Rough figures, taken from calculations and perturbed at random

{"compound": "wurtzite GaN", "system": "B_Ga-N_i complex", "method": "approximate HSE06", "position of the +2/+1 level above the VBM [eV]": 1.06}
{"compound": "monoclinic HfO2", "space_group": "P21/c", "system": "1NN complex of the Mg-on-Hf substitution with a single In atom replacing Hf", "method": "approximate HSE06", "-1/-3 level relative to the VBM [eV]": 2.31}
{"compound": "monoclinic ZrO2", "space_group": "P21/c", "system": "first-neighbour pair formed by an extra H atom between lattice sites and C on the O sublattice", "method": "approximate HSE06", "remark": "C_O–H_i(+5) may not be converged", "transition level above valence band (+5/+3) [eV]": 2.13}
{"compound": "Si-I", "system": "Ge at a site normally held by Si with one Zn atom in place of a host Si atom as its nearest neighbour", "method": "approximate HSE06", "-1/-2 thermodynamic level (from VBM) [eV]": 0.82}